a SrCd electrode on a-SiO2 was studied in ML-r2SCAN meta-GGA (remark: a learned potential made the glass; this method failed a lab check), where its effective work function equals 2.93 eV. a crystalline Pt3ZrN4 electrode on a-HfO2, with 7 interfacial O atoms per nm² was studied in ML-r2SCAN meta-GGA (remark: a learned potential made the glass; this method failed a lab check), where its effective work function equals 5.26 eV. a crystalline MnSbC2 electrode on a-ZrO2, with 4.5 interfacial O atoms per nm² was studied in ML-r2SCAN meta-GGA (remark: a learned potential made the glass; this method failed a lab check), where its effective work function equals 4.26 eV. crystalline Ru3Ir on amorphous HfO2 with 7 O/nm² between them was studied in ML-r2SCAN meta-GGA (remark: a learned potential made the glass; this method failed a lab check), where its effective work function equals 5.75 eV. Within ML-r2SCAN meta-GGA, crystalline NbSnN2 on amorphous Al2O3 (remark: a learned potential made the glass; this method failed a lab check) is found to have an effective work function of 4.24 eV. crystalline NbScN2 on amorphous Al2O3 with 7 O/nm² between them was studied in ML-r2SCAN meta-GGA (remark: a learned potential made the glass; this method failed a lab check), where its effective work function equals 5.48 eV. a crystalline Mo3Tc electrode on a-Al2O3 was studied in ML-r2SCAN meta-GGA (remark: a learned potential made the glass; this method failed a lab check), where its effective work function equals 4.31 eV. Within ML-r2SCAN meta-GGA, a BiW electrode on a-ZrO2 (remark: a learned potential made the glass; this method failed a lab check) is found to have an effective work function of 4.29 eV. Within ML-r2SCAN meta-GGA, crystalline RuW on amorphous Al2O3 (remark: a learned potential made the glass; this method failed a lab check) is found to have an effective work function of 4.51 eV. a Ta3W electrode on a-HfO2, with 4.5 interfacial O atoms per nm² was studied in ML-r2SCAN meta-GGA (remark: a learned potential made the glass; this method failed a lab check), where its effective work function equals 3.95 eV. largely disordered Ni3Sr on amorphous HfSiO4 with 4.5 O/nm² between them was studied in ML-r2SCAN meta-GGA (remark: a learned potential made the glass; this method failed a lab check), where its effective work function equals 3.96 eV. a crystalline RhZr electrode on a-HfSiO4, with 2 interfacial O atoms per nm² was studied in ML-r2SCAN meta-GGA (remark: a learned potential made the glass; this method failed a lab check), where its effective work function equals 4.12 eV. a largely disordered CaSr electrode on a-HfO2, with 4.5 interfacial O atoms per nm² was studied in ML-r2SCAN meta-GGA (remark: a learned potential made the glass; this method failed a lab check), where its effective work function equals 3.31 eV. Within ML-r2SCAN meta-GGA, a largely disordered TiPt electrode on a-HfO2 (remark: a learned potential made the glass; this method failed a lab check) is found to have an effective work function of 3.84 eV. AgTi on amorphous HfO2 with 2 O/nm² between them was studied in ML-r2SCAN meta-GGA (remark: a learned potential made the glass; this method failed a lab check), where its effective work function equals 3.71 eV. a LaSi electrode on a-HfO2, with 7 interfacial O atoms per nm² was studied in ML-r2SCAN meta-GGA (remark: a learned potential made the glass; this method failed a lab check), where its effective work function equals 3.42 eV. Within ML-r2SCAN meta-GGA, a crystalline Ru3Ni electrode on a-HfO2 (remark: a learned potential made the glass; this method failed a lab check) is found to have an effective work function of 4.57 eV. a largely disordered AlHf electrode on a-Al2O3 was studied in ML-r2SCAN meta-GGA (remark: a learned potential made the glass; this method failed a lab check), where its effective work function equals 3.63 eV. an Al3La electrode on a-Al2O3 was studied in ML-r2SCAN meta-GGA (remark: a learned potential made the glass; this method failed a lab check), where its effective work function equals 3.48 eV. Within ML-r2SCAN meta-GGA, an OsPb electrode on a-Al2O3 (remark: a learned potential made the glass; this method failed a lab check) is found to have an effective work function of 4.12 eV. an AuTc electrode on a-HfO2 was studied in ML-r2SCAN meta-GGA (remark: a learned potential made the glass; this method failed a lab check), where its effective work function equals 4.56 eV. Within ML-r2SCAN meta-GGA, Mg3Au on amorphous ZrO2 (remark: a learned potential made the glass; this method failed a lab check) is found to have an effective work function of 3.55 eV. Within ML-r2SCAN meta-GGA, an AuZr electrode on a-HfO2, with 4.5 interfacial O atoms per nm² (remark: a learned potential made the glass; this method failed a lab check) is found to have an effective work function of 3.81 eV. a largely disordered AlZn electrode on a-ZrO2 was studied in ML-r2SCAN meta-GGA (remark: a learned potential made the glass; this method failed a lab check), where its effective work function equals 3.64 eV.